Surrogate-model predictions

β-Ga2O3 in C2/m, V_O-Mn_i complex
functional: ML-HSE06
pair binding energy for a Fermi level at mid-gap: -0.73 eV

wurtzite AlN in P63mc, single Ca atom replacing Al adjacent to substitutional P on the N site
functional: ML-HSE06
Fermi-level-dependent binding energy at mid-gap: -0.34 eV

diamond-cubic Ge in Fd-3m, Li_Ge-Mn_i pair
functional: estimated HSE06
fixed-charge binding energy for Li_Ge(-1) + Mn_i(+2) → Li_Ge–Mn_i(+1): 1.87 eV

α-quartz GeO2 in P3121, I on O's site next to interstitial Be
functional: ML-predicted HSE06
remark: shallow levels aren't counted
+2/+1 level relative to the VBM: 3.58 eV

zinc-blende GaAs, complex of the F_As substitutional defect and Al at a site normally held by Ga at nearest-neighbour separation
functional: ML-estimated HSE06
charge-conserving binding energy for Al_Ga(0) + F_As(-2) → Al_Ga–F_As(-2): 0.61 eV

wurtzite BeO, +2 state of W(Be) diffusing via V(Be)
functional: estimated r2SCAN
migration barrier: 2.88 eV

fluorite CaF2, nearest-neighbour configuration of one Be atom in an interstitial position and Y on the Ca sublattice
functional: surrogate HSE06
energy gain upon Y_Ca(+1) + Be_i(0) → Y_Ca–Be_i(+1): 0.43 eV

β-Si3N4, single Zr atom replacing Si as a nearest neighbour of C at a site normally held by N
functional: estimated HSE06
energy lowering upon pairing, C_N(-1) + Zr_Si(-1) → C_N–Zr_Si(-2): -1.01 eV